Estimated by a model fitted to DFT

At the ML-predicted r2SCAN+rVV10 level, the I4/m Nb4N5(100)/P-3m1 Ge2As2Te5(0001) interface (remark: this method failed a lab check: work of separation) shows a work of separation of 1.13 J/m².

According to ML-predicted r2SCAN+rVV10, the P6/mmm MgB2(10-10)/Pm-3m LaPd3(111) interface has a work of separation of 3.25 J/m².

At the ML-predicted r2SCAN+rVV10 level, the Fm-3m TiN(100)/Im-3m Nb(100) interface shows a work of separation of 2.81 J/m².

At the ML-predicted r2SCAN+rVV10 level, P63/mmc Nb2AlC(10-10) on P63/mcm Ti5Si3(10-11) shows a work of separation of 3.13 J/m².

According to ML-predicted r2SCAN+rVV10, the P63/mmc PtSb(10-10)/Fm-3m NaBr(100) interface (remark: this method failed a lab check: work of separation) has a work of separation of 0.24 J/m².

According to ML-predicted r2SCAN+rVV10, the Fm-3m YH2(110)/P4/nmm ZrS(001) interface has a work of separation of 1.35 J/m².

According to ML-predicted r2SCAN+rVV10, the Fm-3m ThGe(100)/Pm-3m Na3OCl(100) interface (remark: this method failed a lab check: work of separation) has a work of separation of 2.22 J/m².

According to ML-predicted r2SCAN+rVV10, Ca(001)/NiGe(210) (remark: this method has passed no lab check, and failed one on pairs that react) has a work of separation of 2.25 J/m².

At the ML-predicted r2SCAN+rVV10 level, the Fm-3m Rb2O(110)/P212121 BeO2H2(001) interface shows a work of separation of 1.33 J/m².

According to ML-predicted r2SCAN+rVV10, the Pm-3m LaPb3(111)/P63/mmc NiAs(10-11) interface has a work of separation of 1.87 J/m².

According to ML-predicted r2SCAN+rVV10, Pm-3m LaZn(110) on Pnma Fe3C(010) has a work of separation of 2.78 J/m².

According to ML-predicted r2SCAN+rVV10, the Fd-3m HfW2(100)/P-3m1 BaMg2P2(0001) interface (remark: this method failed a lab check: work of separation) has a work of separation of 2.75 J/m².